# A fitted model's guesses for real and hypothetical materials (not first-principles results)

ML-DFT (r2SCAN) run on Y5Mg24 (space group I-43m), neutral Y vacancy, Y-rich finished: defect formation enthalpy ΔHf = 1.93 eV
ML-DFT (r2SCAN) run on Co2AlTa3 (space group P4/mmm), neutral Al vacancy, Al-rich finished: defect formation enthalpy ΔHf = 2.96 eV
ML-r²SCAN+rVV10 run on Tl2Fe3S4 (space group Ibam), neutral thallium-site vacancy, Tl-rich finished: defect formation enthalpy ΔHf = 0.72 eV
ML-r²SCAN+rVV10 run on BaSc2Se4 (space group Pnma), neutral Se vacancy, Se-rich finished: defect formation enthalpy ΔHf = 4.08 eV
ML-DFT (r2SCAN) run on Nb3Cr2In (space group Fd-3m), neutral chromium-site vacancy, Cr-rich finished: defect formation enthalpy ΔHf = 1.45 eV
ML-DFT (r2SCAN) run on Mn3FeN (space group Pm-3m), neutral nitrogen-site vacancy, N-rich finished: defect formation enthalpy ΔHf = 1.59 eV
ML-DFT (r2SCAN) run on SrAg2F8 (space group I422), neutral silver-site vacancy, Ag-rich finished: defect formation enthalpy ΔHf = 6.35 eV
ML-r²SCAN+rVV10 run on SrAg2GeS4 (space group I-42m), neutral silver-site vacancy, Ag-rich finished: defect formation enthalpy ΔHf = 0.07 eV
ML-DFT (r2SCAN) run on La5Eu2Mn3Ge3H13 (space group R3m), neutral La vacancy, La-rich finished: defect formation enthalpy ΔHf = 3.24 eV
ML-DFT (r2SCAN) run on zinc indium telluride (space group I-4), neutral tellurium-site vacancy, Te-rich finished: defect formation enthalpy ΔHf = 1.98 eV
ML-DFT (r2SCAN) run on gallium oxide hydroxide (space group Pnma), neutral gallium-site vacancy, Ga-rich finished: defect formation enthalpy ΔHf = 9.51 eV
ML-DFT (r2SCAN) run on Y3Fe (space group Pnma), neutral Fe vacancy, Fe-rich finished: defect formation enthalpy ΔHf = 0.56 eV
ML-DFT (r2SCAN) run on Nd2SiNi16Sb7 (space group Pcca), neutral silicon-site vacancy, Si-rich finished: defect formation enthalpy ΔHf = 2.73 eV
ML-DFT (r2SCAN) run on TiCuAl4 (space group I4/mmm), neutral Ti vacancy, Ti-rich finished: defect formation enthalpy ΔHf = 2.06 eV
ML-DFT (r2SCAN) run on TaNb3Ga2C2 (space group P3m1), neutral tantalum-site vacancy, Ta-rich finished: defect formation enthalpy ΔHf = 2.98 eV
ML-DFT (r2SCAN) run on SbLi3Se3 (space group P2_12_12_1), neutral lithium-site vacancy, Li-rich finished: defect formation enthalpy ΔHf = 3.07 eV